## TiAuAl (space group P63/mmc), (10-12) surface
ML-r²SCAN results
surface energy: 1.51 J m-2

## monoclinic YFe2Si2 (space group P2/m)
ML-r²SCAN results
remark: without LO-TO splitting
top zone-centre optical mode: 415 1/cm

## LaIr5 contact on F-terminated diamond (001)
ML-r²SCAN results
interface energy E_int: -2.90 J m-2

## R-3m KNdS2(10-14) on Cmce Ta3I7(001)
ML-r²SCAN+rVV10 results
remark: this method failed a lab check
work of interfacial separation: 0.20 J m-2